Surrogate-model predictions

formula; functional; remark; work of separation [J m-2]
film of P4/mmm NbIr(110) on Pnma HfSi(001); surrogate r²SCAN+rVV10; -; 3.97
film of Fm-3m Co(110) on Pm-3m Ba3SnO(110); surrogate r²SCAN+rVV10; -; 1.37
film of P63/mmc Ti3AlC2(0001) on P4/mmm TaRu(110); surrogate r²SCAN+rVV10; -; 5.01
In(101) deposited on zabuyelite-type Li2CO3(001); surrogate r²SCAN+rVV10; this method failed a lab check: a work of adhesion's change between two substrates; 0.35
film of R-3m LiCoO2(10-14) on Pa-3 RuTe2(100); surrogate r²SCAN+rVV10; -; 0.64
Fd-3m LuIr2(100) on P-3m1 Ta2C(0001); surrogate r²SCAN+rVV10; -; 5.11
film of F-43m CdTe(110) on F-43m GaP(110); surrogate r²SCAN+rVV10; -; 0.59
Ca(111) on Si-ended Mo5Si3(110) (W5Si3 structure); surrogate r²SCAN+rVV10; this method has passed no lab check, and failed one on pairs that react; 2.25
film of R-3m Ba2NF(01-12) on I4/mcm TlSe(100); surrogate r²SCAN+rVV10; -; 0.62
film of I4/mcm Hf2Si(101) on P6/mmm ThNi2(10-11); surrogate r²SCAN+rVV10; -; 3.41
film of Fddd TiGe2(001) on Pm-3m ScAl3(111); surrogate r²SCAN+rVV10; -; 2.68
film of R-3m Y2C(10-14) on Pa-3 MgTe2(100); surrogate r²SCAN+rVV10; this method failed a lab check: work of separation; 2.1
film of P4/mmm FePt(001) on P21/c MoO2(010); surrogate r²SCAN+rVV10; -; 2.47
film of P4/mmm CuAu(001) on I4/mmm WSi2(110); surrogate r²SCAN+rVV10; -; 3.54
film of Cmcm ScGe(001) on F-43m TmNiSb(110); surrogate r²SCAN+rVV10; this method failed a lab check: work of separation; 2.04
film of Pm-3m VRh3(100) on Fm-3m MgO(100); surrogate r²SCAN+rVV10; this method failed a lab check: work of separation; 1.14
film of Fm-3m Ca(110) on R-3m RbLuSe2(11-20); surrogate r²SCAN+rVV10; this method failed a lab check: work of separation; 0.73
film of I4/mcm Nb5Ge3(110) on R-3c Ni3C(01-12); surrogate r²SCAN+rVV10; -; 4.46
film of Im-3m Fe(110) on Pnma Nb2C(100); surrogate r²SCAN+rVV10; -; 3.39
film of I4/mmm Pt2Si(100) on P42/mnm SnO2(100); surrogate r²SCAN+rVV10; this method failed a lab check: work of separation; 1.42
film of P63/mmc Ti2AlN(0001) on Pnma NiGe(101); surrogate r²SCAN+rVV10; -; 4.48
film of Pm-3m LaPb3(100) on Cmcm Fe3Al2Si4(010); surrogate r²SCAN+rVV10; -; 2.06
film of Pm-3m CoGa(111) on P4/mmm MnIr(112); surrogate r²SCAN+rVV10; -; 4.37
film of C2/m CuAl(11-2) on P63/mmc Tm(10-11); surrogate r²SCAN+rVV10; -; 3